Machine-learning estimates:

## Lu(0001) [P6_3/mmc]/HfO2(111) [P2_1/c] interface
ML-r2SCAN+rVV10 with HSE06 band edges results
remark: this method failed a lab check
Schottky barrier Φn: 0.92 eV

## Fm-3m Co(111) on F-43m ZnS(110)
ML-r2SCAN+rVV10 with HSE06 band edges results
remark: this method failed a lab check
Schottky barrier Φn: 1.06 eV

## Ta2Ni(110) [I4/mcm]/LaSb5O12(10-14) [R-3m] interface
ML-r2SCAN+rVV10 with HSE06 band edges results
remark: this method failed a lab check
Schottky barrier Φn: 1.00 eV

## P6/mmm ScB2(10-11) on P213 RuSi(100)
ML-r2SCAN+rVV10 with HSE06 band edges results
remark: this method failed a lab check
Schottky barrier Φn: 0.42 eV

## V(110) [Im-3m]/SnF3(111) [Fm-3m] interface
ML-r2SCAN+rVV10 with HSE06 band edges results
remark: this method failed a lab check
Schottky barrier Φn: 1.10 eV

## ZrRh3(100) [Pm-3m]/Sb2S3(100) [Pnma] interface
ML-r2SCAN+rVV10 with HSE06 band edges results
remark: this method failed a lab check
Schottky barrier Φn: 0.92 eV

## C2/m TaTe2(20-1) on P-3m1 SnSe2(0001)
ML-r2SCAN+rVV10 with HSE06 band edges results
remark: this method failed a lab check
Schottky barrier Φn: 0.18 eV

## Nb2B3(010) [Cmcm]/CsBr(110) [Pm-3m] interface
ML-r2SCAN+rVV10 with HSE06 band edges results
remark: this method failed a lab check
Schottky barrier Φn: 1.03 eV